Estimates, from a fitted model

Room-temperature ML-estimated high-frequency relative permittivity of Al₀.₇₃Y₀.₂₇N: 4.67